In place of calculations or measurements, all entries below give a machine-learned model's estimate of what the named method would yield. Some random noise has been added.

The ML-estimated r2SCAN result for the relaxed separation work of the Os(0001)/TiO2(100) (rutile structure) boundary decorated with 1.3e15 atoms/cm² of C (remark: not checked against measurements) is 0.5 J/m2.
The ML-estimated r2SCAN value of the segregation energy (negative when the best interface site is more stable than a site inside the semiconductor) for an interstitial Cu atom at the interface that Si(110) forms with Ta5B6 (relaxed from COD 1511648) (remark: an idealized interface) is -1.6 eV.
Evaluating the binding energy (energy released when two neutral defects form a neutral pair) for the first-neighbour pair formed by the Na-on-W substitution and the Bi-on-S substitution in monolayer WS2 with ML-estimated HSE06 gives about 0.77 eV.
Turning to Mg substituting for W as a nearest neighbour of As occupying one Se site in monolayer WSe2, the ML-estimated HSE06 pair binding strength (energy by which the neutral pair lies below its separate neutral constituents) amounts to 0.8 eV.
The pair binding energy (neutral charge states, negative if unbound) for Sn on the Cu sublattice and the Al interstitial side by side in Cu2O (Pn-3m), according to ML-estimated HSE06, is 1.1 eV.
For reference, the ML-estimated HSE06 binding energy (drop in energy from two distant neutral defects to one neutral pair) for a complex of the Au-on-Si substitution and the O-on-N substitution at nearest-neighbour separation in Si3N4 (P63/m) is 5.6 eV.
ML-estimated HSE06 | the N2V cluster in silicon with an extra C atom between lattice sites attached (remark: all defects neutral) | incremental interstitial binding energy | about 2.4 eV
ML-estimated r2SCAN puts the separation energy per unit area (after relaxation, impurity kept on the side that minimizes the energy) for the Ba(110)/Ni2Si(210) (Co2Si structure) interface after the addition of 5.6e14 atoms/cm² of C (remark: not checked against measurements) at about 1.8 J/m².
With the ML-estimated HSE06 functional, the neutral-pair binding energy (positive when the pair is more stable than its separate neutral parts) for the F-on-O substitution next to In at a site normally held by Zr in Hf0.5Zr0.5O2 in hafnia's polar orthorhombic form, with Hf and Zr in alternate (001) planes works out to about 5.02 eV.
System: an extra H atom between lattice sites at the NbIr/SiGe(001) interface (remark: an idealized interface); functional: ML-estimated r2SCAN; minimum segregation energy (interface minus semiconductor interior, at the most favourable site): -1.7 eV.
ML-estimated HSE06 complex binding energy (sum of the two neutral formation energies minus that of the neutral pair) for one Na atom in place of a host Si atom as a nearest neighbour of substitutional Nb on the Ge site in SiGe, ordered as zinc blende (the real alloy is random): 2.9 eV.
Q: What is the ML-estimated r2SCAN+rVV10 relaxed adhesion energy (work per area to split the interface, minimized over which surface keeps the impurity) for Sn(100) bonded to ruthenium diboride-type RuB2(110) with a sheet density of 3.6e14 S atoms per cm² in between (remark: this method has passed no lab check, and failed one on pairs that react)? A: 0.82 J/m².
As for Ni2Si(210) (Co2Si structure) coated with Fe(110), with F at an areal density of 11.3 nm^-2 at the boundary (remark: not checked against measurements), the work of adhesion (energy per area to part the interface into relaxed surfaces, leaving the impurity where the energy is lower) with ML-estimated r2SCAN comes out at 0.5 J/m2.
Method: ML-estimated r2SCAN; property: film-substrate work of separation (including relaxation, with the impurity remaining on the surface where it is more stable); structure: delafossite-type PtCoO2(01-12) covered first with N at an areal density of 9.1 nm^-2 and then with Al3Sc(111) (remark: not checked against measurements); value: 2.46 J/m2.
For reference, the ML-estimated r2SCAN dopant segregation energy for the P_Si substitutional defect sitting between the amorphous B0.9Hf0.1O1.55 film and the Si(001) surface (remark: an idealized interface; a learned potential made the glass) is about -0.4 eV.
Here the binding energy for C at a site normally held by Si with Ag at an interstitial site as its nearest neighbour in SiGe, ordered as zinc blende (the real alloy is random) (remark: all defects neutral) is given by ML-estimated HSE06 as 0.5 eV.
